Estimates, from a fitted model

ML-estimated E_g [eV]
KNa3Tb2Te5, 1.77
ZnMo0.19W0.81O4, 3.40
TlTi3SSe12Au12, 0.96
KRbSe (P4/nmm), 2.53
FePSe (P21/c), 0.27
EuNa4Sb2, 0.98
BaCu1.9Ag0.1SiSe4, 2.54
TaIrGe0.95Si0.05, 1.62
Yb3Si6N11, 3.12
Pb(AgS)2, 1.18
HfS1.7Te0.3, 1.10
Se0.98O0.02, 1.92
Tl4P2O7, 3.67
Eu0.05Y1.95SO2, 4.71
BaScZnS3, 2.47
LiSn2N3, 2.04
AgBi2Cl7, 2.87
cubic Ag3SBr0.75I0.25 (Pm-3m), 1.05
TlBiSe2O6, 3.37
Rb2Hg(SnS3)2, 2.49
KZn4As3, 0.93
K2Ga3AgSe6, 1.94
PdIr2Pb5O11, 0.57
Si3O3.8S0.2, 4.65
MgMnSb, 0.72
AgPSeO, 2.29
MnIn2Se5Pb, 1.38
Na0.95Tl0.05NbO2F, 1.68
SeI4, 1.20
Zn0.99Ga0.03Sb0.01Te0.97, 2.11
HgSn0.9Ge0.1Se2, 1.00
Be3N1.9C0.1 (Ia-3), 3.70